A fitted model's guesses for materials that may not exist (not first-principles results)

Y2CrOsP2O2 in P-4m2 by ML-DFT-r2SCAN => interband ε$_{2}$ at 0.5 eV 6.4
PaP$_{2}$O$_{6}$F$_{2}$ in P$\bar{3}$m1 by ML-r²SCAN+rVV10 => longitudinal sound velocity v$_{L}$ 4.17 km/s